Values estimated by a neural network:

ML-r2SCAN run on Tl2Ti4O9 in P-1 finished: electronic permittivity by r2SCAN = 4.97
ML-r2SCAN run on HfTi5Bi5 in C2/m finished: predicted band gap = 0.00 eV
ML-r2SCAN run on La12Co7 in Im-3 finished: bulk modulus = 37.0 GPa
ML-r2SCAN run on ScCrGe2 in Cmmm finished: plasma frequency = 2.62 eV
ML-r2SCAN with HSE06's shift run on Pb–Ti–O glass (27.1 at.% Pb, 15.3 at.% Ti and 57.6 at.% O) (remark: a learned potential made the glass; this method failed a lab check) finished: predicted Tauc gap = 3.25 eV
ML-r2SCAN, quasi-harmonic to first order run on MnIr3 in Pm-3m finished: mean linear thermal expansion at 300 K by r2SCAN = 8.5 10⁻⁶/K
ML-r2SCAN+rVV10 run on NiAl(110) on MoSe2(0001) (remark: this method failed a lab check) finished: work of separation = 0.61 J/m²
an ML model of a calculation of effective masses (r2SCAN on HSE06's structure, without spin-orbit coupling) run on ZnBAsSe5 in P3_121 finished: mean hole mass = 1.28 mₑ
ML-HSE06+SOC run on Si/Si1−xGex (x = 0.25) heterostructure (substrate: Si0.5Ge0.5(001)) (remark: this method failed a lab check) finished: electron barrier from the first layer into the second = 0.21 eV
ML-r2SCAN and r2SCAN+rVV10 run on C9H11ClFNPd in P-1 finished: electronic permittivity = 3.00
ML-HSE06+SOC run on ZnO/AlxGa1−xN (x = 0.1875) heterostructure (substrate: Al0.1875Ga0.8125N(0001)) (remark: this method failed a lab check) finished: electron barrier from the first layer into the second = 0.59 eV
ML-r2SCAN run on Cs5AuP2 in P63/mmc finished: mean lattice thermal conductivity with one isotope of each element at 300 K by the Boltzmann equation in r2SCAN = 0.42 W/(m K)
ML-r2SCAN with HSE06 band edges run on Ag3Sb on ZnO(000-1) (remark: this method failed a lab check) finished: electron barrier = 0.85 eV
ML-r2SCAN+rVV10 with HSE06 band edges run on single-layer MoTe2 contacted by Cu3Au(111) (remark: this method failed a lab check) finished: electron barrier = 0.54 eV
ML-r2SCAN run on HfRe in Cmcm, (150) facet finished: work function = 3.90 eV
ML-r2SCAN run on Tl3TiOF5 in P1 finished: hole mass = 2.22 m_e
ML-r2SCAN run on La–Al–Nb–O glass (21.1 at.% La, 15.6 at.% Al, 2.3 at.% Nb and 60.9 at.% O) (remark: a learned potential made the glass) finished: predicted gap with tail states = 3.91 eV
ML-r2SCAN+rVV10 run on Ti2Al4Te15Pb6 in P1 finished: bulk modulus = 25.0 GPa
ML-HSE06+SOC run on AlxGa1−xN (x = 0.1875)/In0.3125Al0.1875Ga0.5N heterostructure (substrate: AlN(0001)) (remark: this method failed a lab check) finished: electron barrier from the first layer into the second = -0.91 eV
ML-r2SCAN run on WSb2O8 in P-1 finished: shear modulus = 90 GPa
ML-r2SCAN+rVV10 run on Al–Si–Ge–O glass (25.1 at.% Al, 10.9 at.% Si, 1.5 at.% Ge and 62.5 at.% O) (remark: a learned potential made the glass) finished: formation energy = -3.04 eV/atom
ML-r2SCAN+rVV10 run on In–Si–Sc–Zr–O glass (28 at.% In, 5.8 at.% Si, 2.3 at.% Sc, 2.3 at.% Zr and 61.6 at.% O) (remark: a learned potential made the glass) finished: formation energy = -2.22 eV/atom
ML-HSE06+SOC run on MgxZn1−xO (x = 0.0625)/InxAl1−xN (x = 0.25) heterostructure (substrate: AlN(0001)) (remark: this method failed a lab check) finished: electron barrier from the first layer into the second = 0.31 eV
ML-r2SCAN run on SrPbHfGeO6 in F-43m, (331) facet finished: ionization energy = 5.82 eV
ML-r2SCAN run on ReO3 on 3C-SiC(110) finished: interface energy = -2.68 J/m²
ML-r2SCAN run on Mg2CoB6 in I4/mmm finished: plasma frequency = 2.90 eV
ML-r2SCAN+rVV10 with HSE06 band edges run on TmAu(110)/Sc2O3(110) interface (remark: this method failed a lab check; 4f levels left out) finished: electron barrier = 1.03 eV
ML-r2SCAN run on FeRh6Al3 in P2_1/m, (Fe_Al + Al_Fe) defect complex, charge: 0 finished: energy to exchange two nearby atoms = 0.07 eV
ML-r2SCAN+rVV10 with HSE06 band edges run on hexagonal NbN(10-10)/Rb2O(111) interface (remark: this method failed a lab check) finished: electron barrier = 2.11 eV
ML-r2SCAN run on ordered Sc0.5Al0.5N in F-43m (remark: without LO-TO splitting) finished: top optical phonon = 697 cm-1
ML-r2SCAN+rVV10 run on Sr2ScGaTe5 in Cmc2_1 finished: bulk modulus = 35.9 GPa
ML-r2SCAN run on Cu with O in solid solution (500 K) finished: free energy of segregation to grain boundaries = -0.87 eV